Within ML-r²SCAN, a neutral C monovacancy (v_C) in Ti7VC8 in Fm-3m (C-rich conditions) is found to have an E_form of 0.14 eV.